A fitted model's guesses for known or invented materials (not calculations)

With ML-r2SCAN and r2SCAN+rVV10, we obtain for alpha-beryllium bromide a frequency of the highest polar LO mode of 565 cm^-1.
Calculations on rubidium hexabromotellurate (Fm3̄m) with ML-r2SCAN and r2SCAN+rVV10 yield a frequency of the highest polar LO mode of 222 cm^-1.
With ML-r2SCAN, we obtain for K2Li(NH2)3 (P42/m) a frequency of the highest polar LO mode of 3366 cm^-1.
With ML-r2SCAN, we obtain for NdRbO₂ (R3̄m) a frequency of the highest polar LO mode of 481 cm^-1.